{"formula": "K2Zn3SnAs4", "sg": "Cm", "xc": "ML-r2SCAN+rVV10", "largest intraband plasma frequency [eV]": 0.6}
{"formula": "AlAu2Cu4", "sg": "Cmmm, orthorhombic", "xc": "ML-r²SCAN", "largest intraband plasma frequency [eV]": 6.9}